Estimated by a model fitted to DFT

When a complex of substitutional sodium on the carbon site and substitutional vanadium on the carbon site in 4H-carborundum is calculated with ML-predicted HSE (remark: shallow levels aren't counted), the transition level ε(2+/3+) measured from the VBM is 0.3 eV.